Rough figures, taken from calculations and perturbed at random

approximate HSE06 hybrid DFT predicts that V_{O}-Si_{Sc} in cubic scandium oxide has a trap depth E_c − E_t (2+/3+) of 1.77 eV.
approximate HSE06 hybrid DFT gives P on Si's site next to a vacancy of Si in beta-Si3N4 (P63/m) (remark: the host may rearrange around P_Si–v_Si(0); the host may rearrange around P_Si–v_Si(-1); P_Si–v_Si can rearrange into a lower defect) a trap depth E_c − E_t (-/0) of 3.9 eV.
approximate HSE06 hybrid DFT predicts that Zr_{Al}-Zr_{Al} in aluminum nitride has a trap depth E_c − E_t (0/+) of 1.64 eV.
approximate HSE06 hybrid DFT predicts that F_{i}-Y_{Ca} in fluorite calcium fluoride has a trap depth E_c − E_t (0/+) of 8.4 eV.
approximate HSE06 hybrid DFT gives F_{O}-F_{O} in disilicon dinitride oxide (Cmc21) a trap depth E_c − E_t (0/2+) of 3.64 eV.